ML-HSE06+SOC predicts that the InAs/In0.6875Al0.3125As0.875Sb0.125 heterojunction, (001) orientation, at the in-plane lattice constant of GaSb (remark: this method failed a lab check) has a VBO (InAs relative to In0.6875Al0.3125As0.875Sb0.125) of 0.0 eV. ML-HSEsol gives ZnBeSnZrN4 (Pmc21) an estimated VBM–CBM gap of 2.9 eV. ML-HSE06 hybrid DFT gives Au3MnPaTl (Cmcm) an estimated VBM–CBM gap of 0.0 eV. ML-r2SCAN on a learned potential's paths gives N migration by the interstitial mechanism in HfZrN (P3m1) (path: the easiest) a migration energy of 1.7 eV. ML-r2SCAN meta-GGA gives GaMg2Pt (P-6m2) a K_0 of 92 GPa. ML-r2SCAN meta-GGA predicts that a neutral O vacancy in Bi3AuO7 (C2221) (O-rich) has a defect formation enthalpy ΔH_f of 0.4 eV. ML-r2SCAN meta-GGA gives Sr5SnW4O18 (C2) a r2SCAN electronic dielectric constant of 4.1. ML-DD-r2SCANH with spin-orbit coupling gives Se2TeZn3 (Cc) an estimated VBM–CBM gap of 2.4 eV. ML-r2SCAN meta-GGA gives Ca4F6O (P4_2/nmc) a modulus of rigidity (G) of 40 GPa. ML-r2SCAN+rVV10 with HSE06 band edges gives a Se-on-O substitution (Se(O)) in C16H12K2O6 (P2_1/c) (remark: further charges may be stable) a charge-state transition level (1+/0) referenced to the VBM of 0.6 eV. ML-r2SCAN+rVV10 with HSE06 band edges predicts that the Ti2CCl2/monolayer TiS3 contact (remark: this method failed a lab check) has an electron barrier height of 0.3 eV. ML-GGA-PBEsol predicts that a (131)-oriented surface of InPdTe4 (C2/m) has a surface energy γ of 0.3 J/m². ML-r2SCAN+U predicts that TeMoSe4O12 (Cc) has an effective mass of a hole (m*_h) of 9 m₀. ML-HSE06+SOC predicts that the In0.4375Al0.375Ga0.1875P/GaAs1−xPx (x = 0.3125) heterojunction, (001) orientation, at the in-plane lattice constant of GaAs (remark: this method failed a lab check) has a CBO (GaAs0.6875P0.3125 relative to In0.4375Al0.375Ga0.1875P) of 0.0 eV. ML-r2SCAN meta-GGA predicts that CrO7Se5Zn2 (Cc) has a r2SCAN electronic dielectric constant of 4.6. ML-HSE06 hybrid DFT predicts that GaSnSbO6 (P312) has an estimated VBM–CBM gap of 3.3 eV. an ML model of a dielectric-dependent hybrid+SOC gives the β-(AlxGa1−x)2O3 (x = 0.375)/β-AlGaO3 heterojunction, (001) orientation, at the in-plane lattice constant of β-Al1.25Ga0.75O3 (remark: this method failed a lab check) a CBO (β-AlGaO3 relative to β-Al0.75Ga1.25O3) of 0.3 eV. an ML model of the study of adsorption in HSE06 (starting from r2SCAN+rVV10's structures) gives a (103)-oriented surface of CsKPo4 (P4/mmm) a CO adsorption energy (HSE06) of -0.1 eV. ML-r2SCAN meta-GGA gives GeO6Ti2 (P-31m) an ε_∞ of 6.3. ML-r2SCAN+rVV10 predicts that two-layer Ni2HS2 (remark: this method failed a lab check) has a reversible work of separation per unit interface area of 0.44 J/m². an ML model of the study of a defect (r2SCAN+rVV10, against HSE06's band edges) predicts that interstitial Zn in Ag2HgGeTe2S2 (C2) (remark: further charges may be stable) has a defect formation energy E_f (E_F at midgap, most favorable chemical potentials) of 1.5 eV. ML-r2SCAN+rVV10 with HSE06 band edges gives the CaCO3(10−14)–Cd(0001) interface an electron barrier height of 3.3 eV. ML-r2SCAN+rVV10 gives amorphous 79Al2O3–14Ta2O5–7La2O3 (mol%) (remark: a learned potential made the glass) a ΔE_f of -3.2 eV/atom. ML-r2SCAN meta-GGA gives Ag4FeMg2Y (P6_3/mmc) an intrinsic resistivity at 300 K of 28 μΩ-cm. ML-r2SCAN+rVV10 with HSE06 band edges gives Ge(110)/AlInP2(100) [zincblende (110)] a VBO (Ge relative to AlInP2) of 1.3 eV. ML-r2SCAN+rVV10, quasi-harmonic to first order gives As4CdGa2Sn (I-4) a direction-averaged linear expansion coefficient α_L(300 K) computed with the r2SCAN functional of 6 ×10⁻⁶ K⁻¹. ML-r2SCAN+rVV10 gives amorphous Ta45Zr28Hf27 oxide (remark: a learned potential made the glass) an E of 118 GPa. ML-r2SCAN meta-GGA gives BiAl6(PO4)4(OH)8·4H2O (P-1) a modulus of rigidity (G) of 53 GPa. ML-r2SCAN meta-GGA gives an isolated W solute atom in Au (Fm-3m) a heat of solution with respect to the pure elemental solute of 2.4 eV. ML-r2SCAN meta-GGA gives AuCu on In2AsP(001) an interface energy of 0.6 J/m². ML-r2SCAN+U and HSE06 predicts that AcBiCoO5 (C2) has a static dielectric constant of 17. ML-HSE06 hybrid DFT predicts that Cu2In2Mg2Mn2O14Ti (P2_1/c) has an estimated VBM–CBM gap of 2.0 eV.